These calculated values have been blurred a little, so none is exact

approximate HSE06 hybrid DFT run on monoclinic hafnia in #14, substitutional Lu on the Hf site next to substitutional Sn on the Hf site finished: binding energy (positive if they attract) (Fermi level at the host's own trapped hole's level) = 0.13 eV
approximate HSE06 hybrid DFT run on carbon in #227, substitutional Mg atom next to a substitutional Si atom finished: binding energy (positive if they attract) (Mg_C(-2) + Si_C(0) → Mg_C–Si_C(-2)) = -1.48 eV